Estimated by a model fitted to DFT

We ran ML-HSE06 on Mn on the In sublattice next to La at a site normally held by In in bixbyite In2O3 (Ia-3) and found that its binding energy (positive if they attract) (La_In(0) + Mn_In(+2) → La_In–Mn_In(+2)) is 0.22 eV.

We ran ML-estimated r2SCAN on Mn migration by the vacancy mechanism in SiC (F-43m) (3C, on Si's site, paired with a vacancy of Si, charge -2) and found that its energy barrier for diffusion (excluding formation) is 3.75 eV.

We ran ML-HSE06 on a single In atom replacing Mo immediately neighbouring substitutional F on the S site in 2H-MoS2 (P63/mmc) and found that its binding energy (positive if they attract) (F_S(0) + In_Mo(-2) → F_S–In_Mo(-2)) is 0.92 eV.

We ran surrogate HSE06 on sulfur on the oxygen site paired with an oxygen atom at an interstitial site in β-Ga2O3 (C2/m) and found that its neutral-state association energy is 0.58 eV.

When Si on Zn's site next to Ti on Zn's site in wurtzite ZnO is calculated with ML-HSE06, the charge-neutral pair binding energy is -0.46 eV.

When C on Ga's site next to W on Ga's site in wurtzite GaN is calculated with estimated HSE06 (remark: shallow levels aren't counted), the transition level for +1/0 relative to the VBM is 2.94 eV.

We ran estimated HSE06 on C on O's site next to interstitial Be in rhombohedral LaAlO3 (R-3c) and found that its complex binding energy, C_O(-1) + Be_i(+2) → C_O–Be_i(+1) is 1.41 eV.

We ran ML-estimated r2SCAN on the F_O-V_O pair carrying total charge +3 in TiO2 (rutile) and found that its long-range migration barrier is 1.03 eV.

When a La_Hf substitution paired with an extra, interstitial Mn atom in HfZrO4 (Pc) (an ordered alloy) is calculated with surrogate HSE06 (remark: shallow levels aren't counted), the 0/-1 thermodynamic level (from VBM) is 3.79 eV.

We ran ML-predicted HSE06 on the F_As-Li_Al pair in zinc-blende AlAs (remark: shallow levels aren't counted) and found that its ε(0/-1) referenced to the valence band edge is 1.66 eV.

When a pair made of a vanadium interstitial defect and a Fe atom occupying a W lattice site in 2H-tungsten disulfide (No. 194) is calculated with ML-predicted HSE06 hybrid DFT, the binding energy (positive if they attract) (Fermi level at mid-gap) is 1.91 eV.

When Cd on B's site next to a vacancy of As in zinc-blende BAs is calculated with ML-estimated HSE06 (remark: shallow levels aren't counted), the transition level above valence band (-1/-2) is 1.82 eV.

We ran ML-HSE06 on Be replacing a W atom paired with Ga in place of one Se atom in 2H-WSe2 and found that its binding energy for Be_W(0) + Ga_Se(0) → Be_W–Ga_Se(0) is 1.57 eV.

We ran ML-predicted HSE06 on Mn substituting for Al beside a C_N substitution in wurtzite AlN (P63mc) and found that its binding energy (positive if they attract) (C_N(+3) + Mn_Al(+2) → C_N–Mn_Al(+5)) is 0.26 eV.

When the nearest-neighbour configuration of Zn on the Si sublattice and Be at a site normally held by Si in diamond cubic Si (Fd-3m) is calculated with surrogate HSE06, the binding energy evaluated at the valence band's top is 1.5 eV.

We ran ML-HSE06 on Ta at a site normally held by Hf and Te on the O sublattice on neighbouring sites in HfO2 (Pca21) (remark: shallow levels aren't counted) and found that its +7/+5 thermodynamic level (from VBM) is 0.59 eV.

When the nearest-neighbour configuration of a single Fe interstitial and a single Hf atom replacing Al in alpha-Al2O3 (R-3c) is calculated with surrogate HSE06, the pair binding energy for a Fermi level at the valence band's top is -1.27 eV.

We ran surrogate HSE06 on Ba on Zr's site next to Cu on Zr's site in monoclinic ZrO2 (P21/c) (remark: shallow levels aren't counted) and found that its -3/-4 thermodynamic level (from VBM) is 2.8 eV.

When C_i with charge +2 in rutile SnO2 is calculated with surrogate r2SCAN, the activation energy for migration is 1.17 eV.

We ran ML-HSE06 on the nearest-neighbour configuration of a single Se atom replacing N and interstitial Si in β-Si3N4 and found that its binding energy evaluated at the valence band's top is -1.47 eV.

We ran ML-HSE06 on a complex of Ga at a Ge site and a Cl_i interstitial in germanium and found that its binding energy at E_F = the valence band's top is 0.68 eV.

We ran ML-estimated HSE06 on a vacancy left by a missing Ga atom and a single Fe interstitial side by side in zinc-blende GaAs and found that its fixed-charge binding energy (q = -2) is 1.67 eV.

When a N atom occupying a C site beside F at a C site in diamond is calculated with ML-HSE06 (remark: shallow levels aren't counted), the transition level above valence band (+2/+1) is 1 eV.

When a nearest-neighbor pair of Ga replacing an In atom and As replacing a P atom in zinc-blende InP is calculated with surrogate HSE06, the binding energy with pair and constituents neutral is 0.06 eV.

When C substituting for O paired with substitutional Zr on the Ge site at nearest-neighbour distance in rutile GeO2 is calculated with estimated HSE06, the binding energy (positive if they attract) (C_O(+1) + Zr_Ge(0) → C_O–Zr_Ge(+1)) is 0.09 eV.

When a complex of Lu in place of one Mg atom and a Cr atom at an interstitial site in rock-salt MgO is calculated with ML-estimated HSE06 (remark: shallow levels aren't counted), the 0/-1 transition level relative to the CBM (downward) is 0.19 eV.

When Al on N moving with a neighbouring V_N in TaN (WC-type) is calculated with ML-predicted r2SCAN, the diffusion barrier is 5.01 eV.

When oxygen on the nitrogen site beside lanthanum in place of one boron atom in c-BN is calculated with surrogate HSE06, the binding energy (positive if they attract) (Fermi level at the conduction band's bottom) is 2.62 eV.

When Al on Sc's site next to C on O's site in cubic Sc2O3 (Ia-3) is calculated with ML-predicted HSE06 (remark: shallow levels aren't counted), the +4/+2 thermodynamic level (from VBM) is 2.83 eV.

When migration of interstitial Ga in SiO2 (P3221) (α-quartz, charge +3) is calculated with ML-r2SCAN, the migration barrier is 0.18 eV.

When mobile interstitial I carrying total charge +1 in ZrSiO4 (I41/amd) (zircon-type) is calculated with ML-predicted r2SCAN, the hopping barrier for long-range diffusion is 0.29 eV.

We ran ML-estimated HSE06 on N at a site normally held by O adjacent to Nb at a site normally held by In in InGaZnO4 (P2/m) (an ordered alloy) and found that its binding energy with the Fermi level at the conduction band's bottom is 1.18 eV.